Q: What does ML-r²SCAN+rVV10 give for amorphous Al65Si19Na16 oxide (remark: a learned potential made the glass)?
A: The formation energy E_f is -3.07 eV per atom.

Q: What does ML-r²SCAN+rVV10 give for amorphous WAlBON (16.4 at.% W, 10.8 at.% Al, 3.7 at.% B, 65.7 at.% O and 3.5 at.% N) (remark: a learned potential made the glass)?
A: The formation energy E_f is -2.42 eV per atom.

Task: estimate the ML-r²SCAN+rVV10 result for amorphous Hf68Zr32 oxynitride with 45% N (remark: a learned potential made the glass).
Answer: formation energy E_f -2.78 eV per atom

Task: estimate the ML-r²SCAN result for amorphous Fe-B-C (31 at.% B and 10 at.% C, balance Fe) (remark: a learned potential made the glass).
Answer: formation energy E_f 0.09 eV per atom

Task: estimate the ML-r²SCAN+rVV10 result for amorphous C70Zr15Al15 oxide (remark: a learned potential made the glass).
Answer: formation energy E_f -2.56 eV per atom

Q: What does ML-r²SCAN+rVV10 give for amorphous aluminum titanium hafnium oxide (Ti/(Al+Ti+Hf) = 0.21, Hf/(Al+Ti+Hf) = 0.12) (remark: a learned potential made the glass)?
A: The formation energy E_f is -3.32 eV per atom.

Task: estimate the ML-r²SCAN+rVV10 result for amorphous Sn45Ge6Ca34Se15 (remark: a learned potential made the glass).
Answer: formation energy E_f -0.55 eV per atom

Task: estimate the ML-r²SCAN+rVV10 result for amorphous silicon potassium sodium phosphorus oxide (K/(Si+K+Na+P) = 0.41, Na/(Si+K+Na+P) = 0.07, P/(Si+K+Na+P) = 0.06) (remark: a learned potential made the glass).
Answer: formation energy E_f -2.70 eV per atom

Task: estimate the ML-r²SCAN+rVV10 result for amorphous S-Al-As (30 at.% Al and 9 at.% As, balance S) (remark: a learned potential made the glass).
Answer: formation energy E_f -0.90 eV per atom

Q: What does ML-r²SCAN+rVV10 give for amorphous Sb63Ga29Zn8 oxide (remark: a learned potential made the glass)?
A: The formation energy E_f is -1.63 eV per atom.

Q: What does ML-r²SCAN+rVV10 give for amorphous aluminum yttrium lanthanum hafnium oxide (Y/(Al+Y+La+Hf) = 0.26, La/(Al+Y+La+Hf) = 0.21, Hf/(Al+Y+La+Hf) = 0.06) (remark: a learned potential made the glass)?
A: The formation energy E_f is -3.56 eV per atom.

Q: What does ML-r²SCAN+rVV10 give for amorphous Cu-As-Se (33 at.% As and 33 at.% Se, balance Cu) (remark: a learned potential made the glass)?
A: The formation energy E_f is -0.06 eV per atom.

Q: What does ML-r²SCAN give for amorphous Ta-Ni-Ti (19 at.% Ni and 13 at.% Ti, balance Ta) (remark: a learned potential made the glass)?
A: The formation energy E_f is 0.05 eV per atom.

Q: What does ML-r²SCAN+rVV10 give for amorphous Te-Ti-Sb-P (31 at.% Ti, 29 at.% Sb and 7 at.% P, balance Te) (remark: a learned potential made the glass)?
A: The formation energy E_f is -0.29 eV per atom.

Q: What does ML-r²SCAN give for amorphous Co-B-Si (32 at.% B and 18 at.% Si, balance Co) (remark: a learned potential made the glass)?
A: The formation energy E_f is -0.12 eV per atom.

Q: What does ML-r²SCAN give for amorphous Ni-Ir-Ta (26 at.% Ir and 5 at.% Ta, balance Ni) (remark: a learned potential made the glass)?
A: The formation energy E_f is 0.09 eV per atom.

Task: estimate the ML-r²SCAN+rVV10 result for amorphous SiLuON (32.1 at.% Si, 5.2 at.% Lu, 43.9 at.% O and 18.8 at.% N) (remark: a learned potential made the glass).
Answer: formation energy E_f -2.41 eV per atom

Task: estimate the ML-r²SCAN result for amorphous Co-Ni-Ga-B (26 at.% Ni, 26 at.% Ga and 14 at.% B, balance Co) (remark: a learned potential made the glass).
Answer: formation energy E_f -0.10 eV per atom

Task: estimate the ML-r²SCAN result for amorphous Fe67B13Co6Si14 (remark: a learned potential made the glass).
Answer: formation energy E_f -0.04 eV per atom

Task: estimate the ML-r²SCAN+rVV10 result for amorphous H-C-Zr-O (19 at.% C, 13 at.% Zr and 11 at.% O, balance H, 2.289 g/cm3) (remark: a learned potential made the glass).
Answer: formation energy E_f -0.67 eV per atom

Task: estimate the ML-r²SCAN+rVV10 result for amorphous Ge-Si-S (28 at.% Si and 20 at.% S, balance Ge) (remark: a learned potential made the glass).
Answer: formation energy E_f -0.01 eV per atom

Task: estimate the ML-r²SCAN+rVV10 result for amorphous Fe49Mg42Zr9 oxide (remark: a learned potential made the glass).
Answer: formation energy E_f -2.59 eV per atom

Q: What does ML-r²SCAN+rVV10 give for amorphous lead zirconium barium oxide (Zr/(Pb+Zr+Ba) = 0.28, Ba/(Pb+Zr+Ba) = 0.09) (remark: a learned potential made the glass)?
A: The formation energy E_f is -2.23 eV per atom.

Q: What does ML-r²SCAN+rVV10 give for amorphous TiNaSiON (25.3 at.% Ti, 12.7 at.% Na, 5.7 at.% Si, 32.1 at.% O and 24.2 at.% N) (remark: a learned potential made the glass)?
A: The formation energy E_f is -2.29 eV per atom.